formula, symmetry, method, refractive index (RI)
defect stannite cadmium indium telluride, -, ML-r2SCAN and r2SCAN+rVV10, 2.94
Sr2MnNbO6, C2/c, ML-r2SCAN+U and HSE06, 2.19
Pr2O2(CN2), P-3m1, ML-r2SCAN, 1.97
Zn4SeS3, Pmn21, ML-r2SCAN and r2SCAN+rVV10, 2.37
KNaAlBF8, P-62m, ML-HSE06, 1.360
Sr2CdP2, Cmc2_1, "ML-HSEsol, of the electrons alone, at long wavelengths", 2.78
LuS2, P-1, ML-HSE06, 2.42
AcCuIO6, C2, "ML-HSE06, of the electrons alone, at long wavelengths", 1.90